Compound & Functional & Remark & Predicted Tauc gap [eV] \\
\hline
amorphous B49Hf45Ti6 oxide & ML-r2SCAN with HSE06's shift & a learned potential made the glass; this method failed a lab check & 4.55 \\